Estimated by a model fitted to DFT

Calculations on aluminum at the silicon position neighboring selenium at the nitrogen position (Al_Si–Se_N) in sinoite (disilicon dinitride oxide) with ML-estimated HSE06 hybrid DFT yield an association energy (Al_Si[0] + Se_N[+1] → (Al_Si-Se_N)[+1], isolated defects minus complex) of 0.56 eV.

Calculations on Al on Zr's site next to P on O's site in monoclinic ZrO2 [P21/c] with ML-predicted HSE06 hybrid DFT (remark: shallow levels aren't counted) yield a (+4/+2) charge transition level above the VBM of 2.51 eV.

Calculations on carbon at the boron position neighboring silicon at the nitrogen position (C_B–Si_N) in h-boron nitride [P63/mmc] with ML-predicted HSE06 hybrid DFT (remark: shallow levels aren't counted) yield a (+2/+1) charge transition level above the VBM of 1 eV.

With ML-HSE06 hybrid DFT, we obtain for scandium at the hafnium position neighboring tungsten at the hafnium position (Sc_Hf–W_Hf) in monoclinic ordered Hf0.5Zr0.5O2 [Pc] (an ordered alloy) an association energy (neutral pair from neutral constituents, isolated defects minus complex) of 2.97 eV.